These calculated values have been blurred a little, so none is exact.

The approximate HSE06 data give the binding energy (positive if they attract) (v_Sc(+1) + H_i(+1) → v_Sc–H_i(+2)) for the H_i–V_Sc center in C-type Sc2O3 (remark: the host may rearrange around v_Sc–H_i(+2); the host may rearrange around v_Sc(+1)) as about 0.5 eV.
For the N_O–N_O center in anatase TiO2 (I41/amd) (remark: a level of N_O–N_O may be missing), the lowest energy found relative to the nearest pair (charge -2, 3.97 Å apart) at the approximate r2SCAN level of theory is about 0.26 eV.
For the binding energy (positive if they attract) (N_O(0) + Si_Ga(+1) → N_O–Si_Ga(+1)) for the Si_Ga–N_O center in β-Ga2O3 (C2/m), the approximate HSE06 value is about 0.4 eV.
In approximate HSE06, the transition level below conduction band (0/-1) associated with the Hf_Si–B_Si center in beta-Si3N4 is 4.55 eV.
The binding energy (positive if they attract) (between neutral defects) that approximate HSE06 assigns to Al on In's site next to Ga on In's site in bixbyite In2O3 (Ia-3) is about 0.28 eV.
The unrelaxed work of separation obtained with approximate r2SCAN+rVV10 for ML MoS2 supported on Pb (100) is about 0.51 J/m².
With exchange and correlation described by approximate HSE06, the migration barrier (along [0 0 1]) for interstitial C diffusion in polar orthorhombic HfO2 (Pca21, charge state -2) is about 0.79 eV.
